Estimates, from a fitted model

ML-estimated band-gap energy [eV]:
GeH<sub>5</sub>CI<sub>2.4</sub>Cl<sub>0.6</sub>N<sub>2</sub>, 2.2
Tl2Pd2Se7, 0.9
RbCeSiS<sub>4</sub>, 2.9
K<sub>0.6</sub>Li<sub>2.4</sub>NdBr<sub>6</sub>, 4.9
Rb3Ag9P2.4As1.6S16, 2.3
Ni<sub>0.9</sub>Co<sub>0.1</sub>Te<sub>2</sub>O<sub>5</sub>, 3.4
Cd<sub>3</sub>Te<sub>4</sub>TiTl, 1.1
Cs<sub>3</sub>Bi<sub>1.8</sub>Sb<sub>0.2</sub>Br<sub>9</sub>, 2.6
samarium oxyfluoride, 6.1
ZnSiNi<sub>3</sub>Ag<sub>2</sub>Se<sub>7</sub>, 1.0
K2CdGe3Se8, 2.3
Ge<sub>0.09</sub>Sn<sub>0.91</sub>Te, 0.25
CsP<sub>2</sub>HO<sub>6</sub>, 7.4
CeCd6Se8 [R-3], 1.7
Mg<sub>0.15</sub>Mn<sub>0.85</sub>SiN<sub>2</sub>, 3.7
LiMg<sub>0.43</sub>Cd<sub>0.57</sub>As [F-43m], 1.1
Sr<sub>0.3</sub>Ca<sub>0.7</sub>O, 6.3
LiIn<sub>3</sub>Se<sub>5</sub>, 2.0
ZnSe<sub>0.94</sub>S<sub>0.06</sub>, 2.7
Lu<sub>2</sub>Mn<sub>2</sub>S<sub>7</sub>, 1.5
KAsPbS4, 2.0
Ta<sub>0.75</sub>Nb<sub>0.25</sub>IrSn, 1.5
Zn<sub>3</sub>Ge<sub>2</sub>S<sub>7</sub>, 3.0
Mg<sub>0.9</sub>Zn<sub>0.1</sub>Sb<sub>2</sub>, 0.9
K<sub>2</sub>CdSiS<sub>3.5</sub>Se<sub>0.5</sub>, 3.2
C0.25N0.75, 3.9
Sr<sub>0.9</sub>Cd<sub>0.1</sub>CaO<sub>4</sub>, 4.3
SrLa<sub>0.98</sub>Ce<sub>0.02</sub>Al<sub>3</sub>O<sub>7</sub>, 6.1
Pr<sub>2.75</sub>Eu<sub>0.25</sub>Si<sub>6</sub>N<sub>11</sub>, 3.3
P<sub>0.2</sub>Sb<sub>0.8</sub>F<sub>3</sub>, 5.2
SiNCl, 6.2
HfS<sub>1.96</sub>Te<sub>0.04</sub> [P-3m1], 1.8